Surrogate-model predictions

ML-HSE06 gives an extra, interstitial Cr atom beside S replacing a Si atom in silicon a binding energy with pair and constituents neutral of 1.4 eV.